Surrogate-model predictions

SiC in P63mc, interstitial La diffusion, 4H, charge +1; ML-predicted r2SCAN; migration barrier: 2.24 eV
quartz-type GeO2, P_i [+1]; estimated r2SCAN; migration barrier: 1.36 eV
GaN, Cr(i) [+2], wurtzite; surrogate r2SCAN; migration enthalpy: 1.52 eV
ZnTe in F-43m, Sr on Zn moving with a neighbouring V_Zn carrying total charge -2, zinc-blende; ML-predicted r2SCAN; kinetic barrier to long-range diffusion: 1.62 eV
GaSb, Ar atom at an interstitial site with charge 0, zinc-blende; surrogate r2SCAN; kinetic barrier to long-range diffusion: 0.98 eV
TaC, Nb on the C site paired with a C vacancy, rock-salt; ML-r2SCAN; activation energy for migration: 4.11 eV
WS2, As(i) with charge +1, bulk 2H; ML-estimated r2SCAN; migration energy: 0.78 eV
MgO, interstitial P atoms [+1], rock-salt; ML-predicted r2SCAN; rate-limiting migration barrier: 1.35 eV
YF3 in Pnma, Ta migration by the interstitial mechanism, orthorhombic, charge 0; surrogate HSE06; migration energy: 1.32 eV
hafnon, HfSiO4, interstitially diffusing B with charge +1; ML-estimated r2SCAN; hopping barrier for long-range diffusion: 1.25 eV
AlN in P63mc, interstitial Sb atom in charge state +3, wurtzite; ML-r2SCAN; rate-limiting migration barrier: 1.96 eV
bixbyite Y2O3, Cl(i) in charge state -1; ML-predicted r2SCAN; hopping barrier for long-range diffusion: 1.56 eV
In2O3 in Ia-3, migration of interstitial H, bixbyite, charge -1; estimated HSE06; activation energy for migration: 1.42 eV
zinc-blende InP, Cl_P with a neighbouring V_P in the -1 charge state; surrogate r2SCAN; kinetic barrier to long-range diffusion: 2.31 eV
ZnSe in F-43m, +1 state of the interstitial Mo atom, zinc-blende; ML-estimated r2SCAN; kinetic barrier to long-range diffusion: 0.86 eV
ZrO2, Ti interstitial with charge 0, monoclinic; ML-predicted r2SCAN; diffusion barrier: 2.52 eV
silicon, +1 state of Fe_Si with a neighbouring V_Si; estimated r2SCAN; diffusion barrier: 1.32 eV
garnet Y3Al5O12, N_i carrying total charge +1; ML-r2SCAN; activation energy for migration: 1.29 eV
GaAs in F-43m, hafnium migration by the interstitial mechanism, zinc-blende, charge +4; estimated r2SCAN; migration enthalpy: 2.15 eV
TiO2 in I41/amd, interstitial Ta diffusion, anatase, charge +2; surrogate HSE06; migration enthalpy: 1.6 eV
ZnS in F-43m, interstitial Sn in the +2 charge state, zinc-blende; ML-predicted r2SCAN; energy barrier for diffusion (excluding formation): 1.01 eV
orthorhombic Si2N2O, mobile interstitial Pt in the +2 charge state; ML-predicted r2SCAN; migration barrier: 0.82 eV
Al2O3 in C2/m, W_i carrying total charge +4, θ-phase; ML-r2SCAN; migration enthalpy: 1.83 eV